Estimated by a model fitted to DFT

compound & theory & remark & work of separation [J/m²] \\
\hline
Ti8C5(01-12) [R-3m]/CuAlTe2(110) [I-42d] stack & ML-r2SCAN+rVV10 & this method failed a lab check: work of separation & 1.79 \\
P(010) [Cmce]/Rb3AuO(110) [Pm-3m] stack & ML-r2SCAN+rVV10 & - & 0.39 \\
TaB(010) [Cmcm]/Ca3SiO(001) [Pnma] stack & ML-r2SCAN+rVV10 & this method failed a lab check: work of separation & 1.6 \\
Ti5Se4(100) [I4/m]/Ag2O(110) [Pn-3m] stack & ML-r2SCAN+rVV10 & this method failed a lab check: work of separation & 1.93 \\